* tetragonal Zn3P2 (100) on cubic InAs (110): ML-r²SCAN+rVV10 (remark: this method failed a lab check) work of separation 1.25 J/m²
* cubic TlBr (100) on cubic RbAu (100): ML-r²SCAN+rVV10 (remark: this method failed a lab check) work of separation 0.47 J/m²
* cubic NaCl (100) on monoclinic Li3TaO4 (010): ML-r²SCAN+rVV10 (remark: this method failed a lab check) work of separation 0.50 J/m²
* triclinic In4Sn3O12 (001) on rhombohedral CdCN2 (01-12): ML-r²SCAN+rVV10 (remark: this method failed a lab check) work of separation 1.01 J/m²
* Pmmn Cu3Sn(001) on P63mc AlN(10-10): ML-r²SCAN+rVV10 (remark: this method failed a lab check) work of separation 1.61 J/m²
* orthorhombic RuSb2 (010) on hexagonal InGaO3 (0001): ML-r²SCAN+rVV10 (remark: this method failed a lab check) work of separation 0.71 J/m²
* I-42m Cu2HgSiTe4(110) on Fd-3m Si(110): ML-r²SCAN+rVV10 (remark: this method failed a lab check) work of separation 1.35 J/m²
* Ruddlesden-Popper Ba2ZrS4 (001) on cubic SrTiO3 (100): ML-r²SCAN+rVV10 (remark: this method failed a lab check) work of separation 1.04 J/m²
* cubic NiAl (110) on hexagonal TaB2 (10-12): ML-r²SCAN+rVV10 (remark: this method failed a lab check) work of separation 3.41 J/m²
* Cmc21 K2Se3(010) on Fm-3m TaN(100): ML-r²SCAN+rVV10 (remark: this method failed a lab check) work of separation 1.27 J/m²
* P-4m2 AlGaAs2(100) [zincblende (110)] on Pn-3m Cu2O(111): ML-r²SCAN+rVV10 (remark: this method failed a lab check) work of separation 1.55 J/m²
* orthorhombic SrSn (010) on perovskite GdGaO3 (100): ML-r²SCAN+rVV10 (remark: this method failed a lab check) work of separation 1.00 J/m²